| Crystal | Space group | Functional | Result |
|---|---|---|---|
| ZnIrRh14 | P4/mmm, No. 123 | ML-DFT (r2SCAN) | solar absorptivity of the opaque material 17.6 % |
| Sn4AgCs3 | Pmmn, No. 59 | ML-r²SCAN+rVV10 | estimated min. direct gap (incl. SOC) 0.96 eV |
| Zn3B7O13Cl | R3c | ML-r²SCAN shifted to the HSE06 gap | Abbe number 76 |
| Y11Si13Pd2Pt12 | Pc | ML-DFT (r2SCAN) | interband contribution to ε_2 at 1.25 eV 18.3 |